Q: What does ML-r²SCAN shifted to the HSE06 gap give for TlLaCu2F8 (#97)?
A: The optical birefringence at 589 nm is 0.03.

Task: estimate the ML-r²SCAN+rVV10 shifted to the HSE06 gap result for K4Rb8Se9SO2 (#36).
Answer: optical birefringence at 589 nm 0.3

Q: What does ML-r²SCAN shifted to the HSE06 gap give for Ba4MgC2O10 (#2)?
A: The optical birefringence at 589 nm is 0.07.

Q: What does ML-r²SCAN+U shifted to the HSE06 gap give for SrMg14CoO16 (#123)?
A: The optical birefringence at 589 nm is 0.017.

Q: What does ML-r²SCAN+rVV10 shifted to the HSE06 gap give for BaYCuS3 (#11)?
A: The optical birefringence at 589 nm is 0.14.

Q: What does ML-r²SCAN shifted to the HSE06 gap give for Cs2Rb4Mn3H27 (#1)?
A: The optical birefringence at 589 nm is 0.011.

Task: estimate the ML-r²SCAN+rVV10 shifted to the HSE06 gap result for C9H12N8 (#2).
Answer: optical birefringence at 589 nm 0.5

Task: estimate the ML-r²SCAN+U shifted to the HSE06 gap result for Zr7GaO16 (P1).
Answer: optical birefringence at 589 nm 0.4

Task: estimate the ML-r²SCAN shifted to the HSE06 gap result for KTi2(AsO4)3 (#167).
Answer: optical birefringence at 589 nm 0.03

Task: estimate the ML-r²SCAN shifted to the HSE06 gap result for CeAg2O3 (#12).
Answer: optical birefringence at 589 nm 0.17

Task: estimate the ML-r²SCAN+rVV10 shifted to the HSE06 gap result for Al2Se5 (#87).
Answer: optical birefringence at 589 nm 1.3

Q: What does an ML model of an independent-particle absorption spectrum (r²SCAN, shifted to HSE06's gap) give for CsUS3 (R3c)?
A: The optical birefringence at 589 nm is 0.10.

Q: What does ML-r²SCAN shifted to the HSE06 gap give for Li7N2H (R-3m)?
A: The optical birefringence at 589 nm is 0.13.

Task: estimate the ML-r²SCAN shifted to the HSE06 gap+SOC result for Rb2Y2Te3S (#156).
Answer: optical birefringence at 589 nm 0.3

Task: estimate the ML-r²SCAN shifted to the HSE06 gap result for Ba23Sr8VO32 (#123).
Answer: optical birefringence at 589 nm 0.012

Q: What does ML-r²SCAN shifted to the HSE06 gap give for SrZn(AsO4)(OH) (#19)?
A: The optical birefringence at 589 nm is 0.020.

Q: What does ML-r²SCAN+rVV10 shifted to the HSE06 gap give for KBaNbS4 (#62)?
A: The optical birefringence at 589 nm is 0.06.

Q: What does ML-r²SCAN+rVV10 shifted to the HSE06 gap give for Mg2ZnBeTe4 (#31)?
A: The optical birefringence at 589 nm is 0.05.

Q: What does ML-r²SCAN shifted to the HSE06 gap give for B5Cl3F36 (#85)?
A: The optical birefringence at 589 nm is 0.012.

Task: estimate the ML-r²SCAN shifted to the HSE06 gap result for KVOF4 (P-1).
Answer: optical birefringence at 589 nm 0.13

Task: estimate the ML-r²SCAN shifted to the HSE06 gap result for BaBi6O4(PO4)4 (P-1).
Answer: optical birefringence at 589 nm 0.05

Q: What does ML-r²SCAN shifted to the HSE06 gap+SOC give for K2LaF5 (Pnma)?
A: The optical birefringence at 589 nm is 0.009.

Task: estimate the ML-r²SCAN+rVV10 shifted to the HSE06 gap result for KLiThSe3 (#63).
Answer: optical birefringence at 589 nm 0.19

Task: estimate the ML-r²SCAN+U shifted to the HSE06 gap result for PbCa2CoF8 (#10).
Answer: optical birefringence at 589 nm 0.025

Task: estimate the ML-r²SCAN shifted to the HSE06 gap result for Ca4SnTe5 (#11).
Answer: optical birefringence at 589 nm 0.3

Q: What does ML-r²SCAN shifted to the HSE06 gap+SOC give for Li6Mg3Sc2Hg2Bi4Se17 (P-1)?
A: The optical birefringence at 589 nm is 0.4.

Task: estimate the ML-r²SCAN shifted to the HSE06 gap result for Rb2PbO2 (#15).
Answer: optical birefringence at 589 nm 0.10

Task: estimate the ML-r²SCAN shifted to the HSE06 gap result for RbTl2CuS4 (#63).
Answer: optical birefringence at 589 nm 0.4

Task: estimate the ML-r²SCAN shifted to the HSE06 gap result for Zn2MoO4(TeO3) (#4).
Answer: optical birefringence at 589 nm 0.04

Task: estimate the ML model of an independent-particle absorption spectrum (r²SCAN+rVV10, shifted to HSE06's gap) result for In2MgSiSeS3 (#8).
Answer: optical birefringence at 589 nm 0.4

Q: What does ML-r²SCAN shifted to the HSE06 gap give for Li3Sr2NbN4 (#15)?
A: The optical birefringence at 589 nm is 0.06.

Q: What does ML-r²SCAN+U shifted to the HSE06 gap give for BaTcTeO6 (P-31c)?
A: The optical birefringence at 589 nm is 0.16.